Output of a DFT surrogate (not first-principles results)

1. hexagonal Rb5ScO4 (P63/mcm): ML-DFT-r2SCAN hole effective mass m_h* 6 m_e
2. triclinic C16Cl12O8S2 (P-1): ML-r2SCAN+rVV10 hole effective mass m_h* 7 m_e
3. orthorhombic YVIr2Sb2 (Pmn21): ML-DFT-r2SCAN hole effective mass m_h* 1.0 m_e
4. monoclinic NaBiCaS3 (P21/m): ML-r2SCAN+rVV10 hole effective mass m_h* 1.2 m_e